ML estimates (not simulated directly)

Calculations on ZnAg2GeTe2S2 (Fmm2) with ML-HSE yield a predicted energy band gap of 0.4 eV.